Machine-learning estimates, not calculations

Formula, Method, Remark, Work of separation W_sep [J/m2]
film of hexagonal TaS2(0001) on B2 NdZn(111), ML-predicted r2SCAN+rVV10, -, 2.35
film of face-centered cubic Al(110) on rutile-type IrO2(110), ML-predicted r2SCAN+rVV10, -, 3.64
Pn-3m Ag2O(110) on P4mm PbTiO3(100), ML-predicted r2SCAN+rVV10, -, 1.7
film of trigonal Ni2In3(0001) on orthorhombic Cu2SnTe3(101), ML-predicted r2SCAN+rVV10, -, 1.54
AgMg(110) on top of rock salt-structured TiC(110), ML-predicted r2SCAN+rVV10, "this method has passed no lab check, and failed one on pairs that react", 2.69
Pd(001) on top of scheelite-structured HfGeO4(001), ML-predicted r2SCAN+rVV10, this method failed a lab check: a work of adhesion's change between two substrates, 0.99
film of cubic LaZn(100) on corundum-type Mg4Nb2O9(0001), ML-predicted r2SCAN+rVV10, this method failed a lab check: work of separation, 1.38
film of cubic Co3O4(100) on orthorhombic perovskite BaTiO3(100), ML-predicted r2SCAN+rVV10, -, 2.36
film of orthorhombic NiSi(111) on triclinic In4Sn3O12(01-1), ML-predicted r2SCAN+rVV10, this method failed a lab check: work of separation, 2.24
Pnma Ir2Si(001) on I-42d CuAlSe2(110), ML-predicted r2SCAN+rVV10, this method failed a lab check: work of separation, 1.98
F-43m NiMnSb(110) on Pm-3n Mo3Ge(100), ML-predicted r2SCAN+rVV10, -, 3.02
film of rutile-type RuO2(110) on rhombohedral MgPSe3(0001), ML-predicted r2SCAN+rVV10, this method failed a lab check: work of separation, 0.45
film of TaN(10-10) (P-6m2) on cuprite Cu2O(110), ML-predicted r2SCAN+rVV10, this method failed a lab check: work of separation, 1.29
film of orthorhombic HfSi2(001) on orthorhombic Ni2Si(101), ML-predicted r2SCAN+rVV10, -, 3.5
P-6m2 NbN(10-10) on Pmc21 InGaN2(010) [wurtzite (10-10)], ML-predicted r2SCAN+rVV10, this method failed a lab check: work of separation, 1.61
film of cubic Ba3SnO(100) on tetragonal FePt(100), ML-predicted r2SCAN+rVV10, -, 2.25